compound, symmetry, functional, result
Tl2Be2S3, C2/m, ML-DFT-HSE06, ΔH_f -0.72 eV/atom
LiAl3O5, "Pna2_1, no. 33", ML-DFT-HSE06, optical dielectric constant 2.77
La2Y2MgNi2Rh, "P-3m1, no. 164", ML-DFT-r2SCAN, ΔH_f -0.34 eV/atom
Mn15V4P12, "R-3m, no. 166", ML-DFT-r2SCAN, predicted energy band gap 0.00 eV